Values estimated by a neural network for real and hypothetical materials (not first-principles results):

Calculations on Pd(001) on Si-ended CoSi(111) (FeSi structure) with ML-r²SCAN+rVV10 (remark: this method failed a lab check) yield a work of separation of 4.02 J/m². Calculations on Mo(110) on Pb-ended PbTiO3(100) (tetragonal perovskite structure) with ML-r²SCAN+rVV10 (remark: this method failed a lab check) yield a work of separation of 1.28 J/m². With ML-r²SCAN+rVV10, we obtain for a Pb(111) coating on Al-terminated Nb$_{2}$AlC(0001) (remark: this method failed a lab check) a work of separation of 1.58 J/m². With ML-r²SCAN+rVV10, we obtain for a Rh(001) coating on B-terminated MoB$_{2}$(0001) (remark: this method failed a lab check) a work of separation of 4.98 J/m².